Machine-learning estimates, not calculations

Calculations on La on Si's site next to Si on N's site in β-Si3N4 (space group P63/m) with ML-estimated HSE06 (remark: shallow levels aren't counted) yield a (4+/3+) defect level above the top of the valence band of 0.95 eV.

Calculations on the hydrogen–silicon complex (Hᵢ–Si_Cu) in cuprite (Cu₂O) with ML-HSE06 yield an E_b (neutral pair from neutral constituents, energy cost of separating the pair) of 1.25 eV.

With ML-predicted HSE06, we obtain for Ti on Hf's site next to interstitial H in monoclinic HfO2 (space group P21/c) an E_b (Fermi energy at the conduction band edge, energy cost of separating the pair) of -0.36 eV.

Calculations on C on Zn's site next to a vacancy of Zn in wurtzite ZnO (space group P63mc) with ML-HSE06 (remark: shallow levels aren't counted) yield a (2+/+) defect level above the top of the valence band of 0.09 eV.

With surrogate HSE06, we obtain for the hydrogen–copper complex (Hᵢ–Cuᵢ) in cubic C (space group Fd3̄m, No. 227) an E_b (neutral pair from neutral constituents, energy cost of separating the pair) of 2.52 eV.

With estimated r2SCAN, we obtain for As migration by the vacancy mechanism in TiO2 (space group I41/amd) (anatase, on O's site, paired with a vacancy of O, charge -1) a migration barrier of 2.77 eV.

With ML-estimated HSE06, we obtain for the hydrogen–beryllium complex (Hᵢ–Beᵢ) in GaAs an E_b (neutral pair from neutral constituents, energy cost of separating the pair) of 2.11 eV.

With estimated HSE06, we obtain for the zirconium–zinc complex (Zr_Ga–Zn_Ga) in GaSb an E_b ((Zn_Ga–Zr_Ga) (q = 0) from Zn_Ga (q = -1) + Zr_Ga (q = +1), energy cost of separating the pair) of 0.24 eV.

With ML-HSE06, we obtain for La migration by the interstitial mechanism in ZnTe (space group F-43m) (zinc-blende, charge +3) a migration barrier of 1.29 eV.

With ML-estimated HSE06, we obtain for the hydrogen–cadmium complex (Hᵢ–Cd_Ge) in rutile GeO₂ (space group P4₂/mnm, No. 136) an E_b ((Cd_Ge–Hᵢ) (q = -1) from Cd_Ge (q = -2) + Hᵢ (q = +1), energy cost of separating the pair) of 1.23 eV.

With estimated r2SCAN, we obtain for Ag migration by the interstitial mechanism in MgO (space group Fm-3m) (rock-salt, charge 0) a migration barrier of 0.64 eV.

With estimated HSE06, we obtain for the oxygen–sulfur complex (Oᵢ–S_Si) in zinc-blende SiGe (space group F4̄3m, No. 216) (an ordered alloy) (remark: shallow levels aren't counted) a (+/0) defect level above the top of the valence band of 0.59 eV.

Calculations on C on Ga's site next to Re on Ga's site in β-Ga2O3 (space group C2/m) with ML-estimated HSE06 (remark: shallow levels aren't counted) yield a (5+/4+) defect level below the bottom of the conduction band of 3.52 eV.

With ML-estimated HSE06, we obtain for N on P's site next to Na on In's site in zinc-blende InP (space group F-43m) an E_b ((N_P–Na_In) (q = -2) from N_P (q = 0) + Na_In (q = -2), energy cost of separating the pair) of 0.59 eV.

With estimated HSE06, we obtain for the hafnium–boron complex (Hf_In–B_In) in bixbyite In₂O₃ (space group Ia3̄, No. 206) an E_b (Fermi energy at mid-gap, energy cost of separating the pair) of 0.18 eV.

With estimated HSE06, we obtain for the copper–phosphorus complex (Cuᵢ–P_O) in cubic Sc₂O₃ (space group Ia3̄, No. 206) (remark: shallow levels aren't counted) a (8+/7+) defect level below the bottom of the conduction band of 5.1 eV.

With ML-estimated HSE06, we obtain for the calcium–boron complex (Ca_Si–B_Si) in orthorhombic Si₂N₂O (space group Cmc2₁, No. 36) an E_b ((B_Si–Ca_Si) (q = -1) from B_Si (q = -1) + Ca_Si (q = 0), energy cost of separating the pair) of 1.19 eV.

With ML-predicted HSE06, we obtain for the iron–beryllium complex (Feᵢ–Be_Zn) in monoclinic InGaZnO₄ (space group P2/m, No. 10) (an ordered alloy) (remark: shallow levels aren't counted) a (2+/+) defect level above the top of the valence band of 1.87 eV.

Calculations on B on C's site next to interstitial N in 4H-SiC (space group P63mc) with estimated HSE06 (remark: shallow levels aren't counted) yield a (+/0) defect level above the top of the valence band of 1.32 eV.

Calculations on the vacancy–tungsten complex (V_B–W_B) in zinc-blende BN with ML-HSE06 yield an E_b ((W_B–V_B) (q = +2) from W_B (q = +2) + V_B (q = 0), energy cost of separating the pair) of 2.94 eV.

Calculations on interstitial barium diffusion in rhombohedral YOF (q=+2) with surrogate r2SCAN yield a migration barrier of 2.22 eV.

Calculations on Se on O's site next to interstitial F in α-quartz SiO2 (space group P3221) with ML-estimated HSE06 (remark: shallow levels aren't counted) yield a (0/-) defect level above the top of the valence band of 3.44 eV.

Calculations on interstitial vanadium diffusion in zircon-type ZrSiO₄ (q=+5) with estimated r2SCAN yield a migration barrier of 0.92 eV.

Calculations on Br on O's site next to Mo on Al's site in rhombohedral LaAlO3 (space group R-3c) with estimated HSE06 yield an E_b (neutral pair from neutral constituents, energy cost of separating the pair) of 0.94 eV.

With ML-predicted HSE06, we obtain for the gallium–silver complex (Ga_O–Ag_Y) in bixbyite Y₂O₃ an E_b ((Ag_Y–Ga_O) (q = -2) from Ag_Y (q = -2) + Ga_O (q = 0), energy cost of separating the pair) of 1.29 eV.

Calculations on vacancy-assisted diffusion of substitutional lithium on aluminum sites in Al with estimated r2SCAN yield a migration barrier of 0.76 eV.

Calculations on vacancy-assisted diffusion of substitutional phosphorus on oxygen sites in wurtzite BeO (q=-1) with ML-estimated r2SCAN yield a migration barrier of 4.96 eV.

Calculations on the tantalum–germanium complex (Ta_Ga–Ge_Ga) in GaP with ML-estimated HSE06 (remark: shallow levels aren't counted) yield a (2+/+) defect level above the top of the valence band of 0.93 eV.

With ML-estimated HSE06, we obtain for the nickel–carbon complex (Niᵢ–C_Al) in AlN an E_b ((C_Al–Niᵢ) (q = -1) from C_Al (q = -1) + Niᵢ (q = 0), energy cost of separating the pair) of 2.17 eV.

With surrogate HSE06, we obtain for the zinc–yttrium complex (Zn_Zr–Y_Zr) in baddeleyite (ZrO₂) (remark: shallow levels aren't counted) a (0/-) defect level above the top of the valence band of 0.83 eV.

Calculations on interstitial arsenic diffusion in fluorite-type CaF₂ (q=+3) with estimated r2SCAN yield a migration barrier of 2.11 eV.

Calculations on the silicon–carbon complex (Siᵢ–Cᵢ) in Si with ML-HSE06 (remark: shallow levels aren't counted) yield a (+/0) defect level above the top of the valence band of 0.57 eV.